Estimated by a model fitted to DFT

[surrogate HSE06] monoclinic ZrO2 [P21/c], one H atom in an interstitial position immediately neighbouring one Te atom in place of a host O atom: defect-pair binding energy for Te_O(+4) + H_i(+1) → Te_O–H_i(+5) = -0.21 eV
[ML-HSE06] rock-salt MgO, nearest-neighbor pair of a Li interstitial and substitutional Zr on the Mg sublattice: charge-neutral pair binding energy = 0.56 eV
[ML-HSE06] InGaZnO4 [P2/m], nearest-neighbor pair of tin substituting for zinc and a fluorine atom occupying an oxygen site, an ordered alloy: pair binding energy (F_O(+1) + Sn_Zn(+1) + e⁻ → F_O–Sn_Zn(+1)) = 0.03 eV
[ML-HSE06] α-Ge, Cl on Ge's site next to interstitial Co: energy released by the reaction Cl_Ge(+1) + Co_i(+1) → Cl_Ge–Co_i(+2) = 0.49 eV
[ML-predicted HSE06] HfZrO4 [Pc], nearest-neighbour configuration of one Cr atom in an interstitial position and the Hf vacancy, an ordered alloy: association energy for v_Hf(-4) + Cr_i(+1) → v_Hf–Cr_i(-3) = 2.64 eV
[estimated HSE06] h-BN [P63/mmc], C substituting for N paired with Ga replacing a B atom: binding energy (positive if they attract) (C_N(0) + Ga_B(0) → C_N–Ga_B(0)) = 0.01 eV
[surrogate HSE06] Si2N2O [Cmc21], Hf in place of one Si atom next to a V_O vacancy: binding energy of the pair in charge state +2 = 1.37 eV
[ML-predicted HSE06] β-Ga2O3, lithium substituting for gallium paired with a chlorine atom at an interstitial site: binding energy (positive if they attract) (Li_Ga(-1) + Cl_i(+1) → Li_Ga–Cl_i(0)) = 1.83 eV
[estimated HSE06] alpha-Al2O3 [R-3c], Si on Al's site next to interstitial vanadium (V, which isn't a vacancy): binding energy for Si_Al^{•} + vanadium_i^{•} → (Si_Al-vanadium_i)^{••} (positive if bound) = -0.11 eV
[surrogate HSE06] silicon, 1NN complex of one Al atom in place of a host Si atom with Ag at a site normally held by Si: binding energy (positive if they attract) (Ag_Si(+1) + Al_Si(-1) → Ag_Si–Al_Si(0)) = 1.21 eV
[ML-predicted HSE06] rutile SnO2, Cl_O-Nb_Sn complex: binding energy (positive if they attract) (Cl_O(+1) + Nb_Sn(+1) → Cl_O–Nb_Sn(+2)) = -0.37 eV
[surrogate HSE06] zinc-blende ZnSe, Li on Zn's site next to Mg on Zn's site: pair binding energy at total charge -1 = 0.03 eV